Estimates for ideal, clean interfaces

{"compound": "NiSb2(101)/CdTe(100) interface", "method": "ML-predicted r2SCAN+rVV10", "remark": "this method failed a lab check: work of separation", "interface separation energy [J/m^2]": 0.56}
{"compound": "hexagonal Co(0001)/Mo2B(211) interface", "method": "ML-predicted r2SCAN+rVV10", "interface separation energy [J/m^2]": 4.78}
{"compound": "YbSi2(11-21)/ZrC(100) interface", "method": "ML-predicted r2SCAN+rVV10", "interface separation energy [J/m^2]": 2.3}
{"compound": "TlInTe2(110)/CsICl2(01-12) interface", "method": "ML-predicted r2SCAN+rVV10", "interface separation energy [J/m^2]": 0.26}
{"compound": "hexagonal NbN(10-12)/Ni3P(110) interface", "method": "ML-predicted r2SCAN+rVV10", "interface separation energy [J/m^2]": 3.59}
{"compound": "YAg(100)/tetragonal YSi2(001) interface", "method": "ML-predicted r2SCAN+rVV10", "interface separation energy [J/m^2]": 2.81}
{"compound": "LaLuO3(100)/ZnSe(110) interface", "method": "ML-predicted r2SCAN+rVV10", "interface separation energy [J/m^2]": 1.18}
{"compound": "CaTi2O4(001)/Ag(111) interface", "method": "ML-predicted r2SCAN+rVV10", "interface separation energy [J/m^2]": 1.58}
{"compound": "Ga(010)/FeSi-type CoSi(110) interface", "method": "ML-predicted r2SCAN+rVV10", "remark": "this method has passed no lab check, and failed one on pairs that react", "work of interfacial separation per unit area [J/m^2]": 2.17}
{"compound": "Cr3C(011)/LuRh2(100) interface", "method": "ML-predicted r2SCAN+rVV10", "interface separation energy [J/m^2]": 4.27}
{"compound": "V6Si5(010)/Pt3Ge2(101) interface", "method": "ML-predicted r2SCAN+rVV10", "interface separation energy [J/m^2]": 3.33}
{"compound": "Ag2ZnSiS4(010)/monoclinic ZrO2(111) interface", "method": "ML-predicted r2SCAN+rVV10", "interface separation energy [J/m^2]": 0.78}
{"compound": "CoB(110)/CaZrO3(010) interface", "method": "ML-predicted r2SCAN+rVV10", "remark": "this method failed a lab check: work of separation", "interface separation energy [J/m^2]": 2.18}
{"compound": "PrMg(110)/KHgF3(110) interface", "method": "ML-predicted r2SCAN+rVV10", "remark": "this method failed a lab check: work of separation", "interface separation energy [J/m^2]": 4.05}
{"compound": "Fm-3m Li2S(111) on I41/amd YPO4(100)", "method": "ML-predicted r2SCAN+rVV10", "interface separation energy [J/m^2]": 0.55}
{"compound": "Fd-3m C(111) on Pnma Ca3SiO(001)", "method": "ML-predicted r2SCAN+rVV10", "interface separation energy [J/m^2]": 1.8}
{"compound": "P63/mmc Zr2InN(0001) on P4/mbm V3B2(201)", "method": "ML-predicted r2SCAN+rVV10", "interface separation energy [J/m^2]": 4.4}
{"compound": "V3S(110)/TiSb2(101) interface", "method": "ML-predicted r2SCAN+rVV10", "interface separation energy [J/m^2]": 2.26}
{"compound": "YPt3(110)/Mo3Si(110) interface", "method": "ML-predicted r2SCAN+rVV10", "interface separation energy [J/m^2]": 5.46}
{"compound": "Pm-3m VRh3(110) on Fm-3m Rh(110)", "method": "ML-predicted r2SCAN+rVV10", "interface separation energy [J/m^2]": 6.48}
{"compound": "CoSi(100)/DyH2(111) interface", "method": "ML-predicted r2SCAN+rVV10", "interface separation energy [J/m^2]": 2.47}
{"compound": "AgYTe2(001)/K2PtCl6(100) interface", "method": "ML-predicted r2SCAN+rVV10", "interface separation energy [J/m^2]": 0.36}
{"compound": "ScPd3(110)/V3B2(201) interface", "method": "ML-predicted r2SCAN+rVV10", "interface separation energy [J/m^2]": 4.08}
{"compound": "CuAu3(110)/AlGaN2(100) [wurtzite (11-20)] interface", "method": "ML-predicted r2SCAN+rVV10", "remark": "this method failed a lab check: work of separation", "interface separation energy [J/m^2]": 1.94}
{"compound": "Cu(111) on ThO2(111) (fluorite structure)", "method": "ML-predicted r2SCAN+rVV10", "remark": "this method failed a lab check: a work of adhesion's change between two substrates", "work of interfacial separation per unit area [J/m^2]": 1.01}
{"compound": "MgTe(10-10)/AgScO2(01-12) interface", "method": "ML-predicted r2SCAN+rVV10", "interface separation energy [J/m^2]": 0.66}
{"compound": "NdPt2(110)/BaB2Se6(001) interface", "method": "ML-predicted r2SCAN+rVV10", "remark": "this method failed a lab check: work of separation", "interface separation energy [J/m^2]": 1.53}
{"compound": "PtIn2(110)/TiB2(0001) interface", "method": "ML-predicted r2SCAN+rVV10", "interface separation energy [J/m^2]": 3.6}
{"compound": "Fm-3m Pt(111) on Pnma BaCu2S2(001)", "method": "ML-predicted r2SCAN+rVV10", "remark": "this method failed a lab check: work of separation", "interface separation energy [J/m^2]": 2.28}
{"compound": "KGa3(112)/BaO(100) interface", "method": "ML-predicted r2SCAN+rVV10", "interface separation energy [J/m^2]": 0.68}
{"compound": "β-W(110)/ThS2(011) interface", "method": "ML-predicted r2SCAN+rVV10", "remark": "this method failed a lab check: work of separation", "interface separation energy [J/m^2]": 2.52}
{"compound": "Ce(111)/ilmenite-type ZnTiO3(10−14) interface", "method": "ML-predicted r2SCAN+rVV10", "remark": "this method failed a lab check: a work of adhesion's change between two substrates", "work of interfacial separation per unit area [J/m^2]": 2.46}